crystal & space group & theory & remark & result \\
\hline
monoclinic Au$_{2}$BrIS$_{2}$ & C2/m & ML-r2SCAN + SOC & - & spin splitting of the valence band 0.0 meV \\
Cs4Cu2Cd5S8 & Pban & ML-DFT-r2SCAN & - & cohesive energy E$_{c}$ 3.0 eV per atom \\
triclinic Er$_{3}$Nb$_{3}$Pt$_{5}$ & P$\bar{1}$ & ML-DFT-r2SCAN & - & cohesive energy E$_{c}$ 6.5 eV per atom \\
monoclinic Li$_{3}$Nb$_{2}$Si$_{8}$ & C2/m & ML-DFT-r2SCAN & - & atomic volume 16 Å3/atom \\
Ta6Ge2Te3Se12 & I4mm & ML-r2SCAN+rVV10 & - & elastic stiffness C66 46 GPa \\
SmOBr & P4/nmm & ML-r2SCAN+rVV10 shifted to the HSE06 gap & - & index of refraction for c-polarized light (589 nm) 2.0 \\
orthorhombic In$_{4}$Ni$_{4}$Sc$_{3}$ & Immm & ML-DFT-r2SCAN & - & R(650 nm) 57 % \\
orthorhombic Ga$_{3}$In$_{2}$ & Immm & ML-DFT-r2SCAN & - & visible light transmittance of a 10 nm film 10 % \\
tetragonal IrMg$_{2}$Ni & P4/mmm & ML-DFT-r2SCAN & - & R(450 nm) 54 % \\
monoclinic GaSbTe$_{3}$ & P2$_{1}$/m & ML-DFT-r2SCAN & - & elastic stiffness C33 30 GPa \\
hexagonal C$_{2}$Cr$_{3}$Ir & P$\bar{6}$m2 & ML-DFT-r2SCAN & - & transport spin polarisation 3 % \\
rhombohedral Cu$_{6}$Ga$_{8}$In$_{2}$Mn$_{3}$Sr$_{4}$Zn & R$\bar{3}$m & ML-DFT-r2SCAN & - & ε$_{2}$ at 5 eV excluding the intraband (Drude) term 5.9 \\
orthorhombic Pd$_{2}$Rh & Immm & ML-DFT-r2SCAN & - & DOS at E$_{F}$ with SOC 1.1 per eV per atom \\
monoclinic Ge$_{2}$I$_{5}$Mn$_{6}$NZr & P2$_{1}$ & ML-r2SCAN + SOC & - & spin-splitting parameter α of the conduction band 0.132 eV Å \\
trigonal GeH$_{2}$O$_{6}$V$_{2}$ & P$\bar{3}$m1 & ML-r2SCAN + SOC & - & valence-band spin-splitting constant 0.000 eV Å \\
hexagonal C$_{2}$GeSn$_{4}$Te & P$\bar{6}$m2 & ML-DFT-r2SCAN & - & Pugh ratio (K/G) 1.7 \\
monoclinic C$_{6}$H$_{6}$N$_{4}$ & P2$_{1}$/m & ML-r2SCAN + SOC & - & spin splitting of the valence band 0.0 meV \\
monoclinic CrO$_{12}$Se$_{4}$Ta & P2$_{1}$/c & ML-r2SCAN+U & - & hole mass parallel to the c-axis 13 m0 \\
interface of ZnTe with In$_{0.6875}$Al$_{0.3125}$As$_{0.5625}$P$_{0.4375}$ on a (001) GaAs substrate & - & ML-HSE06 + SOC & - & estimated bandgap of ZnTe 1.5 eV \\
cubic C$_{8}$Ca$_{3}$Mg$_{5}$Se$_{2}$Y$_{2}$ & F$\bar{4}$3m & ML-DFT-r2SCAN & - & L* (CIELAB colour) 55 \\
trigonal As$_{3}$MgO & P3m1 & ML-DFT-r2SCAN & - & mass per unit volume 4.3 g cm⁻³ \\
Sr3MgUSe6 & R-3c & ML-r2SCAN+rVV10 & - & specific heat c$_{v}$ at 298 K 0.27 J g⁻¹ K⁻¹ \\
rhombohedral Nb$_{2}$ScZn$_{9}$ & R$\bar{3}$m & ML-DFT-r2SCAN & - & elastic stiffness C44 76 GPa \\
monoclinic Ba$_{3}$Ga$_{8}$In$_{4}$Se$_{21}$ & P2 & ML-r2SCAN+rVV10 shifted to the HSE06 gap & - & absorption coefficient at 589 nm from direct transitions 0 per μm \\
Y3O & P63/mmc & ML-DFT-r2SCAN & - & imaginary part of the dielectric function at 633 nm 13 \\
tetragonal Ag$_{4}$LiNa$_{7}$SrY$_{5}$ & P$\bar{4}$m2 & ML-DFT-r2SCAN & - & C$_{abs}$/V of a small sphere in water (700–1350 nm) 6.5 μm²/μm³ \\
triclinic Cl$_{8}$CsH$_{2}$V & P$\bar{1}$ & ML-r2SCAN+rVV10 & - & electron DOS mass m$_{de}$ 7 m0 \\
orthorhombic Co$_{2}$O$_{5}$Ru$_{2}$ & I222 & ML-DFT-r2SCAN & - & spin polarization ratio at the Fermi energy (absolute value) 9 % \\
hexagonal Mn$_{3}$S$_{4}$ & P6$_{3}$/m & ML-DFT-r2SCAN & - & vibrational contribution to the free energy at 100 K 35 meV atom⁻¹ \\
triclinic Ag$_{14}$Ge$_{2}$Te$_{9}$ & P$\bar{1}$ & ML-r2SCAN+rVV10 shifted to the HSE06 gap & - & optical birefringence (λ → ∞) 0.3 \\
trigonal Fe$_{12}$NiW$_{8}$Zr$_{3}$ & P$\bar{3}$m1 & ML-DFT-r2SCAN & - & slope of ln(magnetic moment) vs. ln(volume) 1.6 \\
Pm-3m NiAl(111) on I-42d CuAlS2(101) & - & ML-r2SCAN+rVV10 with HSE06 band edges & this method failed a lab check & p-type Schottky barrier height 1.4 eV \\